Predictions of a model fitted to DFT for possibly hypothetical materials

CaS (100)/RbLaO$_{2}$ (0001)
functional: ML-r²SCAN+rVV10 with HSE06 band edges
CBO (CaS − RbLaO$_{2}$): -3.99 eV